Predictions of a model fitted to DFT for materials that may not exist (not first-principles results).

We ran ML-r2SCAN, quasi-harmonic to first order on NaKN2 (space group Pnma) and found that its mean linear thermal expansion coefficient at 300 K from r2SCAN is 32.0 ppm/°C.
We ran ML-r2SCAN meta-GGA on MgInCrO4 (space group Imma) and found that its mean linear CTE at 300 K is 5.4 ppm/°C.
When potassium azide (KN3) (space group I4/mcm) is calculated with ML-r2SCAN, quasi-harmonic to first order, the mean linear thermal expansion coefficient at 300 K from r2SCAN is 39.3 ppm/°C.
When Cd2Sn2As3P (space group C2) is calculated with ML-r2SCAN meta-GGA, the mean linear CTE at 300 K is 5.6 ppm/°C.
When CdSiAsP (space group Cc) is calculated with ML-r2SCAN meta-GGA, the mean linear CTE at 300 K is 5.5 ppm/°C.
We ran ML-r2SCAN meta-GGA on K6LaIrTa6O21 (space group R-3) and found that its mean linear CTE at 300 K is 7.9 ppm/°C.
When Ba3Co2O7 (space group Cmce) is calculated with ML-r2SCAN+rVV10, quasi-harmonic to first order, the mean linear thermal expansion coefficient at 300 K from r2SCAN is 12.7 ppm/°C.
When BeSnP2 (space group I-42d) is calculated with ML-r2SCAN, quasi-harmonic to first order, the mean linear thermal expansion coefficient at 300 K from r2SCAN is 5.5 ppm/°C.